compound, symmetry, case, method, remark, result
trigonal iron copper oxide FeCu5O3, "P-3m1, trigonal", -, ML-r²SCANh, -, ΔEf -0.6 eV per atom
trigonal LiBi3Os3Ru intermetallic, "P31m, trigonal", (21-30) face, ML-r2SCAN, -, work function 4.0 eV
amorphous Ba43Al30Zr27 oxide, -, -, ML-r2SCAN, a learned potential made the glass, dielectric constant κ (static) 14
triclinic Li3Ca6CdCu3S10, "P-1, triclinic", -, ML-r²SCAN+rVV10, -, mean κ_lat at 300 K with no phonon–isotope scattering (r2SCAN phonon BTE) 2.0 W/m·K
BaY2PtS5, I4/mcm, (103) surface, ML-r2SCAN, -, surface energy 0.6 J/m2
bilayer As2S3, -, -, ML-r²SCAN+rVV10, this method failed a lab check, energy per unit area required to separate the layers 0.26 J/m2
monoclinic rubidium gallium oxide Rb3GaO3, "C2/m, monoclinic", -, ML-r²SCAN0, without LO-TO splitting, highest-frequency Γ mode without LO–TO splitting 669 cm^-1
tetragonal ZnHf2Co2 intermetallic, "P4/mbm, tetragonal", -, ML-r2SCAN, -, ΔEf -0.2 eV per atom
SrWB4, Pbam, -, ML-r2SCAN, -, mean linear CTE at 300 K 6 ppm/°C
a-Se0.47Ge0.34As0.12Si0.07, -, -, ML-r²SCAN+D3, a learned potential made the glass, predicted gap without tail states 1.5 eV
trigonal magnesium platinum tungsten oxide MgPtWO6, "P312, trigonal", -, ML-HSE06, -, predicted bandgap 3.1 eV
hexagonal Sr3Cd5 intermetallic, "P6_3/mmc, hexagonal", -, ML-r2SCAN, -, bulk modulus B0 33 GPa
trigonal Sc3Ni2AuSiSb2, "P3m1, trigonal", -, ML-HSE06, -, predicted bandgap 0.3 eV
a-Se0.56Ge0.22Te0.22, -, -, ML-r²SCAN+rVV10, a learned potential made the glass, Young's modulus E 15 GPa
amorphous Al49Sc26Ge25 oxide, -, -, ML-r2SCAN, a learned potential made the glass, energy of formation per atom -3.0 eV per atom
C2/m NbAs2(001) on I-42d SiO2(110), -, -, ML-r²SCAN+rVV10 with HSE06 band edges, this method failed a lab check, electron barrier height 3.0 eV
CsCeAuTe3, Cmcm, -, ML-evGW0, -, predicted bandgap 1.3 eV
amorphous Ta68Nb15Ba9Rh8, -, -, ML-r2SCAN, a learned potential made the glass, mass density (ρ) 12.7 g/cm3
orthorhombic barium aluminum oxide BaAl2O4, "Ama2, orthorhombic", -, ML-HSE06, -, static dielectric constant κ 11
PbZrMoO6, R3m, -, ML-r2SCAN, -, static dielectric constant κ 56
WMo(BO3)2, Pm, at 300 K, ML-r²SCAN+U, -, phonon thermal conductivity of the isotopically pure crystal 22 W/m·K
hexagonal TlV3S6(SeS3)2, "P6_3, hexagonal", -, ML-r2SCAN, -, predicted bandgap 1.4 eV
a-Al0.51Te0.49Ox, -, -, ML-r²SCAN+rVV10, a learned potential made the glass, Young's modulus E 70 GPa
trigonal strontium magnesium nitride SrMg2N2, "P-3m1, trigonal", substitutional Li on the Sr site, ML-DD-RSH-CAM, further charges may be stable, transition level ε(0/-1) measured from the VBM 0.6 eV
P4/nmm CuMnAs(001) on P4/nmm LaSF(001), -, -, ML-r²SCAN+rVV10 with HSE06 band edges, this method failed a lab check, electron barrier height -0.2 eV
amorphous As74Ga22Y4 oxynitride with 17% N, -, -, an ML model of a learned potential, -, mass density (ρ) 4.0 g/cm3
triclinic NaPa7Tl7Ni7Ag3S23, "P1, triclinic", -, ML-HSE06, -, ΔEf -1.1 eV per atom
trigonal TaTeS, "P3m1, trigonal", -, ML-r²SCAN+rVV10, -, ΔEf -0.8 eV per atom
orthorhombic lutetium nickel carbide Lu3NiC4, "Immm, orthorhombic", -, ML-PBEsol, -, electrical resistivity at 300 K 38 μΩ·cm
amorphous SiO2/HfO2 with an oxide layer of 75% Lu and 25% Pr, -, -, ML-r2SCAN, a learned potential made the glass; this method failed a lab check; the HfO2 is largely crystalline, gate threshold voltage shift -0.34 V
triclinic Mg5TiSn4(BO3)10, "P-1, triclinic", -, ML-r2SCAN, -, predicted bandgap 3.4 eV
rhombohedral CaK2MgZn4 intermetallic, "R-3m, rhombohedral", -, ML-r2SCAN, -, free-carrier plasma frequency 4.5 eV